Surrogate-model predictions for possibly hypothetical materials (not simulated directly).

Ga4Sb3As in I-42m, Mg on Ga's site
functional: ML-DD-RSH-CAM
remark: further charges may be stable
transition level ε(0/−) measured from the VBM: 0.00 eV